Predictions of a model fitted to DFT for possibly hypothetical materials (not simulated directly)

[ML-r2SCAN shifted to the HSE06 gap] Ba3WO6 in P21/c: direct-transition absorption onset at α = 10 × 10⁴ cm⁻¹ = 4.9 eV
[ML-r2SCAN meta-GGA] MgGaF₅ in P1̄, triclinic: vibrational free energy F_vib at T = 100 K = 57 meV/atom
[ML-r2SCAN meta-GGA] Bi₃AsSe₂ in C2/c, monoclinic: rms Fermi velocity ⟨v_F²⟩^(1/2) = 9 ×10⁵ m/s
[ML-r2SCAN+rVV10] PtGeZn4 in P2/m: volume-normalised absorption cross-section of a small spherical particle in water over 400–700 nm = 13 μm²/μm³
[ML-r2SCAN, of the electrons alone, at long wavelengths] BaCaZn2Si2Te8 in Ama2: RI = 2.7
[ML-GW (G₀W₀@r2SCAN)] Al2In9GaAs12 in P-43m: estimated smallest same-k valence-to-conduction gap with SOC = 0.8 eV
[ML-r2SCAN+rVV10] Li₃BiBr₆ in C2, monoclinic: vibrational free energy F_vib at T = 600 K = -214 meV/atom
[ML-r2SCAN meta-GGA] SeSiP₃ in P2₁/c, monoclinic: largest ωLO among the polar modes = 539 cm⁻¹